Estimates, from a fitted model

For each compound: ML-estimated bulk modulus [GPa]; ML-estimated Debye characteristic temperature [K]; ML-estimated melting temperature [K]; ML-estimated elastic modulus [gigapascals]; ML-estimated formation enthalpy [eV/atom]
Sm4S3O4: 101, 324, 1879, 110, -3.16
V3Sm7: 44.3, 176, 1150, 51, 0.05
Mn2Sb0.93Sn0.07: 57, 241, 1188, 68, -0.11
Zr3Mn2Te6O28: 109, 475, 1357, 180, -1.83
Ca0.23Mn0.77Cr2O4: 200, 577, 2191, 190, -2.42
cubic IrTaV (#229): 268, 327, 2320, 280, -0.43
ClO: 6.7, 151, 157, 11, -0.15
Sr0.25Hg0.75S: 42.7, 177, 1061, 47, -0.76
LuAlNi: 105, 287, 1561, 120, -0.60
Os4Mg12La: 75, 305, 1285, 100, -0.07
fluorine: 4.01, 157, 78.0, 9, -0.22
Tb8Sb2S15: 70, 278, 1617, 80, -1.90
TbMo3.4Ti0.6: 163, 300, 1990, 150, -0.02
Ce0.2Y0.8: 36.8, 196, 1404, 52, -0.06
orthorhombic TmLiSb (#62): 60, 249, 1732, 90, -0.93
Li6Cl4O: 39.4, 449, 985, 61, -2.09